an ML model of a learned potential predicts that amorphous Ti55Sb45 oxynitride with 36% N has a mass density ρm of 5.0 g/cm^3. ML-HSE06+SOC predicts that the InAsP (P fraction 0.875)–In0.25Al0.125Ga0.625As heterointerface on a (001) InP substrate (remark: this method failed a lab check) has a conduction-band edge of In0.25Al0.125Ga0.625As above that of InAs0.125P0.875 of 0.0 eV. ML-r²SCAN+rVV10 gives Cu2SnTe3(010) (Imm2) on VIr3(111) (Pm-3m) (remark: this method failed a lab check) a work of separation W_sep of 2.1 J/m2. ML-r2SCAN gives trigonal dichromium trisulfide (300 K) an isotope-pure lattice thermal conductivity (LTC) of 14 W/(m·K). ML-r²SCAN+rVV10 with HSE06 band edges predicts that CsPbCl3(100) (Pm-3m)/CaMg2As2(0001) (P-3m1) has a valence-band edge of CsPbCl3 above that of CaMg2As2 of -0.9 eV. ML-r2SCAN predicts that CaSr3Sn2 in Pmc21 has an ε(0) of 24. ML-r2SCAN gives MgSiF6 in Pn-3 an ε_elec from r2SCAN of 1.9. ML-r2SCAN gives Sr2Ta2O7 in Cmc21 (remark: without LO-TO splitting) a highest Γ-point phonon frequency of 891 cm⁻¹. ML-r²SCAN+rVV10 with HSE06 band edges predicts that Zn(0001) deposited on ZnO(11−20) (wurtzite type) has a φBn of 0.0 eV. an ML model of a dielectric-dependent hybrid+SOC predicts that the LaAl0.75Sc0.25O3–PbHfO3 heterointerface on a (001) YInO3 substrate (remark: this method failed a lab check) has a valence-band edge of LaAl0.75Sc0.25O3 above that of PbHfO3 of -0.8 eV. ML-r²SCAN with HSE06 band edges predicts that YAs on top of ZnO(000-1) (remark: this method failed a lab check) has a φBn of 0.3 eV. ML-r²SCAN+U gives CaMn7O12 in P2/c a Drude plasma energy ħΩ_p of 1.8 eV. ML-r2SCAN predicts that NaCa3BiO6 in R-3c has a modulus of rigidity of 53 GPa. ML-r2SCAN predicts that a dilute Sc solute in body-centered cubic vanadium metal has an enthalpy of solution from the pure element of 1.4 eV. ML-r²SCAN with hybrid band edges predicts that Be0.7Al0.3Se1.15 on 4H-SiC (remark: a learned potential made the glass; this method failed a lab check) has a conduction band offset (Be0.7Al0.3Se1.15 minus 4H-SiC) of 0.9 eV. ML-r²SCAN with HSE06's shift gives amorphous Si37Ca34Zr29 oxide (remark: a learned potential made the glass; this method failed a lab check) an estimated optical band gap Eg from the Tauc plot of 5.7 eV. ML-r2SCAN gives CaMn4V4Zn3 in R3m a K0 of 74 GPa. ML-r2SCAN gives amorphous Si36La35Sr29 oxide (remark: a learned potential made the glass) a form. energy of -3.4 eV per atom. ML-r2SCAN gives ErSi on top of CdS(0001) a specific interface energy γi of -1.7 J/m2. ML-r²SCAN+rVV10 gives VN(100)/WSe2 monolayer a work of separation without relaxation of 0.5 J/m2. ML-r²SCAN+rVV10 predicts that the potassium hydride (100) surface in I4/mcm (from the bulk band edges) has an ionisation energy of 3.8 eV. ML-r2SCAN gives TiAlCo6B2 in P41212 an estimated energy gap of 0.0 eV. ML-PBEsol gives Ba7SrIr14Rh2O48 in Cmm2 an intrinsic resistivity at 300 K of 141 μΩ-cm. ML-r2SCAN predicts that CsBe4PS7 in P63mc (remark: without LO-TO splitting) has a highest Γ-point phonon frequency of 673 cm⁻¹. ML-r2SCAN gives an AgMn/Al2O3 gate stack (remark: a learned potential made the glass) an ideal work of separation with unrelaxed surfaces of 0.5 J/m2. ML-r2SCAN predicts that Ni12GaSn3 in P4/mmm has an estimated energy gap of 0.0 eV. ML-r2SCAN gives V3N2 in Immm a modulus of rigidity of 144 GPa. ML-G0W0 with spin-orbit coupling gives AgHg2AlS4 in Cm an estimated energy gap of 1.2 eV. ML-r²SCAN+rVV10 with HSE06 band edges predicts that C2/m Ti8Se3(001) on Fm-3m K2Pt(110) (remark: this method failed a lab check) has a φBn of 0.2 eV. ML-HSE06 gives Gd2CO5 in P21/c an optical dielectric constant of 3.6. ML-r2SCAN gives Y7Mg in Fm-3m a Drude plasma energy ħΩ_p of 2.0 eV. ML-HSE06 predicts that amorphous Al51As49 oxide (remark: a learned potential made the glass) has an estimated Eg (with band tails) of 4.8 eV.